Estimates, from a fitted model

# ML-estimated band gap [eV]; ML-estimated thermal conductivity [W/(m K)]
Mn0.76Mg0.24SiN2 [Pna2_1] | 3.68, 8
Eu2GeO4 | 2.32, 3.0
NaBi(GeS3)2 | 1.95, 0.8
Al3K3Si7Se20 | 3.01, 0.8
Ba0.85Sr0.15Ga2SnSe6 | 2.10, 0.57
F11Li2S3Tm2Y3 | 4.77, 2.3
Cu2.03Zn1.04Ge0.6534Hg0.0066Si0.31Se4 | 1.49, 1.8
CaI1.98Br0.02 | 5.95, 1.5
FeV2YO8 | 1.96, 3.2
Sb0.5Bi0.5SeI | 1.42, 0.61
Cu2RbBr5 | 1.73, 0.72
ReS4I | 1.25, 3.9
Ge1.88Si0.12O3 | 3.95, 4.4
CoLiBS3 | 2.11, 3.1
Ni9InAlO12 | 3.42, 6.5
InAs0.96Sb0.04 | 0.36, 12